| formula | space group | method | static relative permittivity |
|---|---|---|---|
| barium gadolinium oxide BaGd$_2$O$_6$ | Fddd, #70 | ML-r2SCAN | 14.6 |